Estimates, from a fitted model

# ML-estimated transverse sound velocity [km/sec]; ML-estimated volume per atom [Å³ per atom]; ML-estimated rigidity [GPa]; ML-estimated Young's modulus [GPa]
Ce0.6La0.4 is 1.40 35 13.1 33.2
Zn3In2 is 1.68 19.5 19.7 55
NaHfInS4 is 2.04 23 18.7 49.3
Ta0.02Pt0.98 is 1.71 15.1 64 168
Ti2BSe is 4.12 14.1 95 232
Li0.41Ag0.59InSe2 is 1.63 26 14.6 38.7
AlCMn2 [P63/mmc] is 4.17 11.3 94 227
Si0.9Ge0.1C1.017B0.015 is 7.2 10.6 180 416
FeF12 is 1.57 14.4 5.7 14.3
NdSe5 [P21/m] is 1.75 27 16.4 41.5
Si0.23Ge0.77 is 3.37 22 55 129
Ag2Se0.96S0.04 is 1.21 20 13.0 34.2
ScSeS3 is 2.47 22 19.6 48.8
K8Mg17.16Sb28Cu0.84 is 1.91 31 14.9 37.5
LuPdAs is 2.20 18.5 49.9 131